Lab notebook, p. 12: Fe2K4O5Rb2, ML-estimated bandgap = 1.06 electron volts